Machine-learning estimates, not calculations

Formula  Space group  System  Functional  Remark  Result
anatase titanium(IV) oxide  I41/amd  Be_i–C_i pair  ML-predicted HSE06  shallow levels aren't counted  transition level above valence band (+6/+4) 2.7 eV
c-diindium trioxide  -  O_In–Fe_i pair  estimated HSE06  shallow levels aren't counted  transition level above valence band (+1/0) 2.29 eV
β-trisilicon tetranitride  -  Ba_Si–La_Si pair  ML-estimated HSE06  shallow levels aren't counted  transition level above valence band (+1/0) 0.7 eV
zinc-blende SiGe  -  La_Si–S_Si pair, an ordered alloy  surrogate HSE06  shallow levels aren't counted  transition level above valence band (0/-1) 0.9 eV
β-gallium sesquioxide  -  I_O–In_Ga pair  ML-predicted HSE06  shallow levels aren't counted  transition level above valence band (+3/+2) 0.48 eV
alpha-tin(II) oxide  -  Mo_Sn–Na_i pair  ML-predicted HSE06  shallow levels aren't counted  transition level above valence band (+2/+1) 0.22 eV
alpha-quartz silicon(IV) oxide  P3221  Fe interstitial defect adjacent to a vanadium interstitial defect  ML-HSE06  shallow levels aren't counted  transition level above valence band (+1/0) 5.5 eV
c-boron monoarsenide  -  Ge_B–Cr_i pair  ML-estimated HSE06  shallow levels aren't counted  transition level above valence band (+2/+1) 0.62 eV
hexagonal lanthanum sesquioxide  -  Li_La–N_i pair  surrogate HSE06  shallow levels aren't counted  transition level above valence band (-1/-2) 3.06 eV
rutile SnO2  P42/mnm  As on Sn's site next to Nb on Sn's site  surrogate HSE06  shallow levels aren't counted  transition level above valence band (+2/0) 2.26 eV
α-gallium mononitride  -  W_Ga–Ga_i pair  ML-predicted HSE06  shallow levels aren't counted  transition level above valence band (+4/+3) 0.65 eV
rhombohedral lanthanum aluminium oxide  -  Na_Al–Cu_i pair  ML-predicted HSE06  shallow levels aren't counted  transition level above valence band (0/-1) 2.65 eV
monoclinic ZrO2  P21/c  Al on Zr's site next to Re on Zr's site  ML-predicted HSE06  shallow levels aren't counted  transition level above valence band (+2/+1) 2.43 eV
3C-carborundum  -  Ca_C–Cl_i pair  estimated HSE06  shallow levels aren't counted  transition level above valence band (+2/+1) 0.51 eV
wurtzite zinc monoxide  -  As_O–Sr_Zn pair  ML-predicted HSE06  shallow levels aren't counted  transition level above valence band (+3/+2) 0.43 eV
C  Fd-3m  N on C's site next to interstitial Na  ML-estimated HSE06  shallow levels aren't counted  transition level above valence band (+2/+1) 1.48 eV
θ-Al2O3  C2/m  C on O's site next to C on O's site  ML-predicted HSE06  shallow levels aren't counted  transition level above valence band (-2/-4) 6.2 eV
wurtzite aluminium nitride  P63mc  C_Al–Si_N pair  ML-estimated HSE06  shallow levels aren't counted  transition level above valence band (+4/+2) 1.11 eV
antiferrodistortive strontium titanium trioxide  -  S_O–Zn_Ti pair  estimated HSE06  shallow levels aren't counted  transition level above valence band (+4/+2) 1.25 eV
B1 magnesium monoxide  -  Ti_Mg–Cu_i pair  estimated HSE06  shallow levels aren't counted  transition level above valence band (+2/+1) 4.21 eV
HfSiO4  I41/amd  Al on Hf's site next to La on Hf's site  estimated HSE06  shallow levels aren't counted  transition level above valence band (+1/0) 0.18 eV
monoclinic HfO2  P21/c  Ba on Hf's site next to I on O's site  ML-HSE06  shallow levels aren't counted  transition level above valence band (+5/+3) 0.51 eV
monoclinic indium gallium zinc oxide (InGaZnO4)  P2/m  La_Zn–N_i pair, an ordered alloy  ML-HSE06  shallow levels aren't counted  transition level above valence band (+3/+2) 0.42 eV
diamond cubic elemental silicon  -  Co_i–Cu_i pair  ML-estimated HSE06  shallow levels aren't counted  transition level above valence band (+1/0) 0.74 eV
monoclinic hafnium zirconate (HfZrO4)  Pc  Be_Zr–Y_Zr pair, an ordered alloy  ML-predicted HSE06  shallow levels aren't counted  transition level above valence band (-1/-3) 1.8 eV
2H-tungsten(IV) selenide  -  N_Se–F_i pair  estimated HSE06  shallow levels aren't counted  transition level above valence band (0/-1) 0.13 eV
Si2N2O  Cmc21  Cl on O's site next to O on N's site  surrogate HSE06  shallow levels aren't counted  transition level above valence band (0/-2) 5.2 eV
molybdenite (moly disulfide)  P63/mmc  Al_Mo–Ga_Mo pair  surrogate HSE06  shallow levels aren't counted  transition level above valence band (-3/-4) 1.32 eV
cubic gallium(III) antimonide  -  C_Ga–Ni_i pair  estimated HSE06  shallow levels aren't counted  transition level above valence band (+1/-1) 0.52 eV
ceria (ceric oxide)  -  B_Ce–Sr_Ce pair  estimated HSE06  shallow levels aren't counted  transition level above valence band (-2/-3) 1.43 eV